Approximate values from a learned model for possibly hypothetical materials.

ML-r²SCAN on a learned potential's paths predicts that Mn_i migration in Mn8GeTe7 (space group P-1, No. 2) (path: the easiest) has a migration barrier of 0.8 eV.

ML-r²SCAN predicts that GdV2SnH6Ir (space group P-1, No. 2) has an E_form of -0.3 eV atom⁻¹.

ML-r²SCAN predicts that amorphous Al–Si–Sc–O (22.2 at.% Al, 8.8 at.% Si, 7.3 at.% Sc and 61.8 at.% O) (remark: a learned potential made the glass) has an estimated band gap including tail states of 4.3 eV.

ML-r²SCAN+rVV10 gives cubic iron(110) deposited on tetragonal zinc tin phosphide (110) (remark: this method failed a lab check) an interface separation energy of 2.8 J/m².

ML-r²SCAN predicts that Ni9Ta2Mg (space group P4/mmm, No. 123) has an electrical resistivity at 300 K of 25 μΩ·cm.

ML-r²SCAN+rVV10 predicts that HgGeSb (space group P3m1, No. 156) (remark: without LO-TO splitting) has a highest phonon wavenumber at q = 0 (without LO–TO splitting) of 196 cm⁻¹.

ML-PBEsol predicts that Sn3IrRh2Y3 (space group P-62m, No. 189) has a bulk modulus B of 123 GPa.

ML-r²SCAN+rVV10 gives the interface between rhodium(111) and TiSi-terminated Mn5Si3-type pentatitanium trisilicide (10−11) (remark: this method failed a lab check) a work of interfacial separation per unit area of 5.0 J/m².